Values estimated by a neural network for real and hypothetical materials (not calculations):

formula	symmetry	system	functional	remark	E_form (EF at midgap) [eV]
Ga1 P4 Sc3	P-43m	C_P center, under the most favorable growth conditions for the defect	ML-r2SCAN+rVV10 with HSE06 band edges	further charges may be stable	2.2